All values below are estimates from a machine-learned model of what the named method would give, not calculations or measurements. Some random noise has been added.

We report the ML-predicted HSE06 association energy (energy released on pairing, with all species neutral) for the Cd_B substitutional defect and As on the N sublattice side by side in cubic BN as -0.5 eV.
Q: What is the ML-predicted r2SCAN segregation energy (energy change on moving the dopant from inside the semiconductor to its most stable interface site) for the Mg-on-Si substitution at the interface between amorphous Tm0.7Al0.3O0.91N0.39 and SiGe3(001) (remark: an idealized interface; a learned potential made the glass)? A: -0.9 eV.
ML-predicted HSE06 puts the binding energy of the added interstitial for the complex formed when interstitial Cu joins a complex of one vacancy and three Se on adjoining lattice sites in germanium (remark: all defects neutral) at 2.2 eV.
For the association energy (energy released on pairing, with all species neutral) of one Al atom in an interstitial position and Pt on the Ga sublattice side by side in GaAs, ML-predicted HSE06 yields about 2.33 eV.
